Machine-learning estimates, not calculations

Q: What does ML-estimated r²SCAN+rVV10 give for P-6m2 WC(10-11) on P42/mnm CoF2(100) (remark: this method failed a lab check: work of separation)?
A: The work of separation is 1.96 J/m².

Q: What does ML-estimated r²SCAN+rVV10 give for the Zr$_{5}$Te$_{6}$ (10-11) (P-3m1)/Cs (100) (Im-3m) interface?
A: The work of separation is 0.7 J/m².

Task: estimate the ML-estimated r²SCAN+rVV10 result for the SrPd$_{5}$ (11-21) (P6/mmm)/Cr$_{3}$C (010) (Pnma) interface.
Answer: work of separation 4.46 J/m²

Q: What does ML-estimated r²SCAN+rVV10 give for the InNbO$_{4}$ (11-1) (P2/c)/ZnWO$_{4}$ (111) (P2/c) interface?
A: The work of separation is 1.16 J/m².

Task: estimate the ML-estimated r²SCAN+rVV10 result for the Al (111) (Fm-3m)/Tm$_{2}$O$_{2}$S (0001) (P-3m1) interface (remark: this method failed a lab check: work of separation).
Answer: work of separation 1.43 J/m²

Q: What does ML-estimated r²SCAN+rVV10 give for the V$_{2}$C (110) (Pbcn)/Bi$_{12}$SiO$_{20}$ (110) (I23) interface (remark: this method failed a lab check: work of separation)?
A: The work of separation is 3.55 J/m².

Task: estimate the ML-estimated r²SCAN+rVV10 result for the Ru (10-11) (P6$_{3}$/mmc)/SrHg (111) (Pm-3m) interface.
Answer: work of separation 2.62 J/m²

Task: estimate the ML-estimated r²SCAN+rVV10 result for the CdS (100) (F-43m)/VFeSb (110) (F-43m) interface.
Answer: work of separation 2.16 J/m²

Q: What does ML-estimated r²SCAN+rVV10 give for the MgPd (110) (Pm-3m)/TmTl (110) (Pm-3m) interface?
A: The work of separation is 2.16 J/m².

Q: What does ML-estimated r²SCAN+rVV10 give for the RuO$_{2}$ (100) (P4$_{2}$/mnm)/Ti$_{3}$SiC$_{2}$ (10-12) (P6$_{3}$/mmc) interface?
A: The work of separation is 4.48 J/m².

Q: What does ML-estimated r²SCAN+rVV10 give for the BiI$_{3}$ (0001) (R-3)/Sm$_{2}$O$_{2}$S (0001) (P-3m1) interface?
A: The work of separation is 0.34 J/m².

Task: estimate the ML-estimated r²SCAN+rVV10 result for the CuMnAs (100) (P4/nmm)/Ga$_{2}$O$_{3}$ (100) (C2/m) interface (remark: this method failed a lab check: work of separation).
Answer: work of separation 0.82 J/m²

Q: What does ML-estimated r²SCAN+rVV10 give for P-3m1 HfS2(0001) on I4/mmm Li2CN2(101)?
A: The work of separation is 0.38 J/m².

Task: estimate the ML-estimated r²SCAN+rVV10 result for the AgTaF$_{6}$ (001) (P4$_{2}$/mcm)/CsCuO (100) (Cmcm) interface.
Answer: work of separation 1.05 J/m²

Q: What does ML-estimated r²SCAN+rVV10 give for P4/mmm FePt(100) on Pm-3m Ti3AlC(100)?
A: The work of separation is 4.25 J/m².

Q: What does ML-estimated r²SCAN+rVV10 give for the Ba$_{3}$Nb$_{2}$O$_{8}$ (0001) (R-3m)/GeTe (110) (Fm-3m) interface?
A: The work of separation is 0.34 J/m².

Q: What does ML-estimated r²SCAN+rVV10 give for Pm-3m AuZn(100) on Cmcm TaB(111)?
A: The work of separation is 3.09 J/m².

Q: What does ML-estimated r²SCAN+rVV10 give for a Na (110)/La$_{2}$SiO$_{5}$ (100) (X1 oxyorthosilicate type) stack (remark: this method failed a lab check: a work of adhesion's change between two substrates)?
A: The work of separation is 0.71 J/m².

Q: What does ML-estimated r²SCAN+rVV10 give for the NbSe$_{2}$ (0001) (P6$_{3}$/mmc)/Na$_{3}$Sb (0001) (P6$_{3}$/mmc) interface (remark: this method failed a lab check: work of separation)?
A: The work of separation is 0.76 J/m².

Q: What does ML-estimated r²SCAN+rVV10 give for the NiAl (110) (Pm-3m)/Po (100) (Pm-3m) interface?
A: The work of separation is 1.06 J/m².

Task: estimate the ML-estimated r²SCAN+rVV10 result for the PrHg (100) (Pm-3m)/Ru (10-10) (P6$_{3}$/mmc) interface.
Answer: work of separation 4.01 J/m²

Task: estimate the ML-estimated r²SCAN+rVV10 result for the HfN (100) (Fm-3m)/Sc$_{5}$Si$_{3}$ (10-10) (P6$_{3}$/mcm) interface.
Answer: work of separation 2.42 J/m²

Q: What does ML-estimated r²SCAN+rVV10 give for the CdP$_{2}$ (100) (Pna2$_{1}$)/AgScO$_{2}$ (0001) (R-3m) interface?
A: The work of separation is 1.71 J/m².

Q: What does ML-estimated r²SCAN+rVV10 give for the PdSi (101) (Pnma)/Ca$_{2}$SnO$_{4}$ (010) (Pbam) interface (remark: this method failed a lab check: work of separation)?
A: The work of separation is 1.54 J/m².